Estimated by a model fitted to DFT

{"compound": "Al3Sc(111) on C-ended Ti3AlC(001) (antiperovskite structure)", "method": "ML-estimated r²SCAN+rVV10", "remark": "this method has passed no lab check, and failed one on pairs that react", "ideal work of separation [J m⁻²]": 2.7}
{"compound": "R-3m RbSmO2(0001) on R3m Sb2TeSe2(0001)", "method": "ML-estimated r²SCAN+rVV10", "ideal work of separation [J m⁻²]": 0.3}
{"compound": "Pb(111)/RbBr(100) stack", "method": "ML-estimated r²SCAN+rVV10", "remark": "this method failed a lab check: work of separation", "ideal work of separation [J m⁻²]": 0.2}
{"compound": "BaZnO2(0001)/cubic CdS(110) stack", "method": "ML-estimated r²SCAN+rVV10", "ideal work of separation [J m⁻²]": 0.8}